Machine-learning estimates, not calculations

rutile GeO₂ in P4₂/mnm, complex formed by substitutional Cl on the O site and a H interstitial (Cl_O–Hᵢ) by ML-estimated HSE06 => pairing energy for neutral defects (isolated defects minus complex) -0.11 eV